Approximate values from a learned model for materials that may not exist (not first-principles results).

Calculations on Hg4Te2SeS in I-42m with ML-r²SCAN+rVV10 yield an imaginary part of the dielectric constant due to interband transitions at 3 eV of 7.25.
With ML-r2SCAN, we obtain for MgAuIn4 in I4/mcm, tetragonal an imaginary part of the dielectric constant due to interband transitions at 3 eV of 9.5.
Calculations on Hf7Nb2N9 in Fm-3m with ML-r2SCAN yield an imaginary part of the dielectric constant due to interband transitions at 3 eV of 2.67.
Calculations on Pt5PdAl6 in Cmmm with ML-r2SCAN yield an imaginary part of the dielectric constant due to interband transitions at 3 eV of 9.1.
Calculations on Ni43Sn7Ge2As8 in Pmma, orthorhombic with ML-r2SCAN yield an imaginary part of the dielectric constant due to interband transitions at 3 eV of 9.8.
With ML-r2SCAN, we obtain for Y2CoIn6 in P-3m1, trigonal an imaginary part of the dielectric constant due to interband transitions at 3 eV of 17.9.
Calculations on Ti5Si5Se4S in Pnma with ML-r²SCAN+rVV10 yield an imaginary part of the dielectric constant due to interband transitions at 3 eV of 15.8.
Calculations on Ag2CuSnSe3O in Cm, monoclinic with ML-r²SCAN+rVV10 yield an imaginary part of the dielectric constant due to interband transitions at 3 eV of 3.89.